Q: What does ML-r2SCAN+rVV10 give for amorphous Hf0.52Al0.36Ba0.12O1.7 (remark: a learned potential made the glass)?
A: The formation energy is -3.5 eV/atom.

Task: estimate the ML-r2SCAN with hybrid band edges result for the a-Ge0.9In0.1O1.95/GaN interface (remark: a learned potential made the glass; this method failed a lab check).
Answer: electron barrier 0.4 eV

Task: estimate the ML model of a dielectric-dependent hybrid with spin–orbit coupling result for the junction between SrZrO3 and PbGe0.75Ti0.25O3, coherently strained to (001)-oriented SrHf0.75Sn0.25O3 (remark: this method failed a lab check).
Answer: electron barrier from the first layer into the second -2.1 eV

Q: What does ML-HSE06 with spin–orbit coupling give for the junction between Ge0.875Si0.125 and Ge, coherently strained to (001)-oriented Zn0.375Mg0.625S (remark: this method failed a lab check)?
A: The hole barrier from the first layer into the second is -0.1 eV.

Q: What does ML-r²SCAN give for amorphous Ti0.5Nb0.26Ge0.17Hf0.07O2.13 (remark: a learned potential made the glass)?
A: The static dielectric constant is 21.

Task: estimate the ML model of a dielectric-dependent hybrid with spin–orbit coupling result for the junction between KSbO3 and CaTiO3, coherently strained to (001)-oriented PbTiO3 (remark: this method failed a lab check).
Answer: electron barrier from the first layer into the second 2.9 eV

Q: What does ML-HSE06 with spin–orbit coupling give for the junction between GaP0.1875As0.8125 and GaP0.5As0.5, coherently strained to (110)-oriented GaAs (remark: this method failed a lab check)?
A: The hole barrier from the first layer into the second is 0.1 eV.

Task: estimate the ML-r²SCAN result for a neutral manganese vacancy in trigonal Mn4Pd5Ga3 [P3m1, no. 156] (Mn-rich).
Answer: formation energy 0.6 eV

Task: estimate the ML-r2SCAN+rVV10 result for the (110) surface of ZnCu [Fm-3m].
Answer: surface energy 1.6 J/m²

Task: estimate the ML-HSE06 result for a phosphorus atom occupying a sulfur lattice site in tetragonal AgCd2InS4 [I-42m, no. 121] (remark: further charges may be stable).
Answer: transition level above valence band (+1/0) 0.2 eV

Q: What does ML-r2SCAN+rVV10 give for orthorhombic Tl2NbI2H4 [Cmm2, no. 35] (remark: without LO-TO splitting)?
A: The highest zone-center phonon frequency is 1921 cm⁻¹.

Task: estimate the ML-r²SCAN result for a (110) slab of orthorhombic Y3Hf3CdPt [Imm2, no. 44].
Answer: work function 3.4 eV